These calculated values have been blurred a little, so none is exact

[approximate HSE06] rutile GeO2, C hopping between interstitial positions, doubly positive: barrier to long-range migration in three dimensions = 3.39 eV
[approximate r2SCAN] bcc W, H hopping between interstitial positions: barrier to long-range migration in three dimensions = 0.07 eV
[approximate r2SCAN] polar orthorhombic HfO2, Zr hopping between interstitial positions, doubly positive, unpaired electrons: 2 (remark: The search reached its limit of time before it had tried every likely hop, so a lower path is likelier than usual; r2SCAN's barrier changed by +0.51 eV from the smaller supercell to the larger, so it may not be converged in the cell's size; If the spin changes on the way, to 0 unpaired electrons, the barrier in r2SCAN could be as low as 2.00 eV; If the spin changes on the way, to 0 unpaired electrons, the barrier in HSE06 could be as low as 2.05 eV): migration barrier in the (0 1 0) plane = 2.7 eV